monolayer SnS on ZrSiTe | ML-r2SCAN+rVV10 with HSE06 band edges (remark: this method failed a lab check) | electron barrier: 1.7 eV